{"compound": "CoGa₃ deposited on silicon (001), with interfacial Bi", "method": "ML-r2SCAN with HSE06 band edges", "remark": "this method failed a lab check", "electron barrier height [eV]": 0.40}
{"compound": "HfGe deposited on zinc oxide (101̄0)", "method": "ML-r2SCAN with HSE06 band edges", "remark": "this method failed a lab check", "electron barrier height [eV]": -0.30}
{"compound": "NbPt2 on InAlAs2(110)", "method": "ML-r2SCAN with HSE06 band edges", "remark": "this method failed a lab check", "electron barrier height [eV]": 0.54}
{"compound": "palladium deposited on silicon (111)", "method": "ML-r2SCAN with HSE06 band edges", "remark": "this method failed a lab check", "electron barrier height [eV]": 0.58}
{"compound": "CuGa₂ deposited on In₂AsP (001)", "method": "ML-r2SCAN with HSE06 band edges", "remark": "this method failed a lab check", "electron barrier height [eV]": 0.03}
{"compound": "YCo5 on Si(001)", "method": "ML-r2SCAN with HSE06 band edges", "remark": "this method failed a lab check", "electron barrier height [eV]": 0.39}
{"compound": "Lu on ZnO(000-1)", "method": "ML-r2SCAN with HSE06 band edges", "remark": "this method failed a lab check", "electron barrier height [eV]": -0.08}
{"compound": "gadolinium diboride deposited on germanium (111)", "method": "ML-r2SCAN with HSE06 band edges", "remark": "this method failed a lab check; 4f levels left out", "electron barrier height [eV]": 0.46}